# Approximate values from a learned model (not calculations)

[ML-r2SCAN] monoclinic La₃LuW₄O₁₈ in P2₁/m, No. 11: εs = 14.6
[ML-r2SCAN+U] Ta7SbO20 in Cc: εs = 36.4
[ML-r2SCANh] tetragonal GeRu₄SO₉ in P4₁22, No. 91: εs = 15.2
[ML-r2SCAN] Cs2CeF6 in P-3m1: εs = 8.2
[ML-r2SCAN, with HSE06's ε∞] monoclinic Ga₅O₈ in C2/m, No. 12: εs = 11.9
[ML-r2SCAN and r2SCAN+rVV10] tetragonal Ba₂O₉ in I4̄2m, No. 121: εs = 10.0
[ML-r2SCAN] Zr2Pd2InSb in I-42d: εs = 23.6
[ML-r2SCAN and PBEsol] rhombohedral Mg₂AlVO₆ in R3, No. 146: εs = 22.9
[ML-r2SCAN] monoclinic NaCaNd₃GeS₄ in Cm, No. 8: εs = 21.1
[ML-r2SCAN, with HSE06's ε∞] C18H18O4S2 in C2: εs = 3.72
[ML-r2SCAN+rVV10] Ba3SrBi6Se13 in P21/m: εs = 42.6
[ML-r2SCAN] orthorhombic NaLi₃Be₂F₈ in Ima2, No. 46: εs = 6.38
[ML-r2SCAN] monoclinic Tl(NO₃)₂ in Cm, No. 8: εs = 9.0
[ML-r2SCAN+rVV10 and PBEsol+U] rhombohedral Tl₂PbHfSe₄ in R3, No. 146: εs = 41.0
[ML-r2SCAN+rVV10 and HSE06] monoclinic IrNiF₅ in C2/c, No. 15: εs = 4.76
[ML-r2SCAN] triclinic Ba₃TaPS₄O₄ in P1̄, No. 2: εs = 10.5
[ML-r2SCAN] monoclinic rubidium tetrafluoroaluminate in P2₁/m, No. 11: εs = 5.58
[ML-r2SCAN] orthorhombic Cs₄NiPdSbP₃ in Imm2, No. 44: εs = 12.2
[ML-r2SCAN] tetragonal Hf₃V₃AsO₁₆ in I4̄2d, No. 122: εs = 14.5
[ML-r2SCAN] orthorhombic BaGa₈Se₆S₇ in Fddd, No. 70: εs = 10.3
[ML-r2SCAN] rhombohedral ZnSeF₆ in R3̄, No. 148: εs = 11.4
[ML-r2SCAN+rVV10 and HSE06] tetragonal Pb₂Cd(SH)₄Cl₂ in P4mm, No. 99: εs = 19.0
[ML-r2SCAN] cubic palladium disulfide in Fd3̄m, No. 227: εs = 16.0
[ML-r2SCAN] orthorhombic Cs₄KH₃F₂ in Immm, No. 71: εs = 8.2